Surrogate-model predictions

crystal & method & remark & result \\
\hline
cubic PbS(110) deposited on cubic BeS(110) & ML-estimated r2SCAN+rVV10 & - & ideal work of separation (W$_{sep}$) 0.37 J m-2 \\
cubic LaSn$_{3}$(110) deposited on orthorhombic TiSi(001) & ML-estimated r2SCAN+rVV10 & - & ideal work of separation (W$_{sep}$) 2.01 J m-2 \\
tetragonal TeO$_{2}$(101) deposited on orthorhombic MgB$_{4}$(101) & ML-estimated r2SCAN+rVV10 & - & ideal work of separation (W$_{sep}$) 2.09 J m-2 \\
orthorhombic YGe$_{3}$(021) deposited on chalcopyrite MgGeAs$_{2}$(100) & ML-estimated r2SCAN+rVV10 & this method failed a lab check: work of separation & ideal work of separation (W$_{sep}$) 1.16 J m-2 \\
rhombohedral CaGa$_{2}$As$_{2}$(10$\bar{1}$4) deposited on rhombohedral RbLuO$_{2}$(10$\bar{1}$4) & ML-estimated r2SCAN+rVV10 & - & ideal work of separation (W$_{sep}$) 0.74 J m-2 \\
cubic TiW(110) [bcc (110)] deposited on cubic PdCu$_{3}$(110) & ML-estimated r2SCAN+rVV10 & - & ideal work of separation (W$_{sep}$) 4.4 J m-2 \\
rhombohedral NaLuS$_{2}$(0001) deposited on cubic Ag$_{2}$O(110) & ML-estimated r2SCAN+rVV10 & - & ideal work of separation (W$_{sep}$) 1.46 J m-2 \\
Im-3m Li(110) on Fm-3m Rb2PtCl6(110) & ML-estimated r2SCAN+rVV10 & this method failed a lab check: work of separation & ideal work of separation (W$_{sep}$) 1.84 J m-2 \\
antifluorite Ir$_{2}$P(110) deposited on rhombohedral BiAlO$_{3}$(11$\bar{2}$0) & ML-estimated r2SCAN+rVV10 & this method failed a lab check: work of separation & ideal work of separation (W$_{sep}$) 1.76 J m-2 \\
cubic YZn(110) deposited on orthorhombic PtGe(101) & ML-estimated r2SCAN+rVV10 & - & ideal work of separation (W$_{sep}$) 3.02 J m-2 \\
orthorhombic V$_{3}$B$_{4}$(110) deposited on cubic MgPd(111) & ML-estimated r2SCAN+rVV10 & - & ideal work of separation (W$_{sep}$) 3.06 J m-2 \\
Fm-3m InTe(100) on Pm-3m ZrIr3(100) & ML-estimated r2SCAN+rVV10 & - & ideal work of separation (W$_{sep}$) 2.59 J m-2 \\
monoclinic Ga$_{2}$Se$_{3}$(010) deposited on zinc-blende AlSb(110) & ML-estimated r2SCAN+rVV10 & - & ideal work of separation (W$_{sep}$) 0.64 J m-2 \\
rhombohedral Ti$_{2}$O$_{3}$(01$\bar{1}$2) deposited on cubic LaAlO$_{3}$(100) & ML-estimated r2SCAN+rVV10 & this method failed a lab check: work of separation & ideal work of separation (W$_{sep}$) 2.71 J m-2 \\
Hf(0001) coating on fluorite-structured SrF$_{2}$(111) & ML-estimated r2SCAN+rVV10 & this method failed a lab check: a work of adhesion's change between two substrates & separation work 0.79 J m-2 \\
CuZn(110) on YAlO3(010) (orthorhombic perovskite structure) & ML-estimated r2SCAN+rVV10 & this method failed a lab check: a work of adhesion's change between two substrates & separation work 1.78 J m-2 \\
tetragonal CaMoO$_{4}$(101) deposited on orthorhombic MgSiN$_{2}$(100) & ML-estimated r2SCAN+rVV10 & - & ideal work of separation (W$_{sep}$) 1.12 J m-2 \\
chalcopyrite-type CuPN$_{2}$(100) deposited on trigonal CaI$_{2}$(0001) & ML-estimated r2SCAN+rVV10 & - & ideal work of separation (W$_{sep}$) 0.42 J m-2 \\
pyrite-type CuS$_{2}$(100) deposited on orthorhombic In$_{4}$Se$_{3}$(010) & ML-estimated r2SCAN+rVV10 & this method failed a lab check: work of separation & ideal work of separation (W$_{sep}$) 0.33 J m-2 \\
α-Pt$_{2}$Si(100) deposited on tetragonal Ir$_{3}$Si(001) & ML-estimated r2SCAN+rVV10 & - & ideal work of separation (W$_{sep}$) 3.99 J m-2 \\
Fm-3m Ir(110) on Pnma Co2Si(101) & ML-estimated r2SCAN+rVV10 & - & ideal work of separation (W$_{sep}$) 5.74 J m-2 \\
cubic ScAl$_{3}$(100) deposited on L12 NbIr$_{3}$(111) & ML-estimated r2SCAN+rVV10 & - & ideal work of separation (W$_{sep}$) 4.63 J m-2 \\
cubic PtAl(100) deposited on cubic YPd$_{3}$(111) & ML-estimated r2SCAN+rVV10 & - & ideal work of separation (W$_{sep}$) 3.04 J m-2 \\
fcc Cu(111) deposited on cubic Fe(100) & ML-estimated r2SCAN+rVV10 & - & ideal work of separation (W$_{sep}$) 3.25 J m-2 \\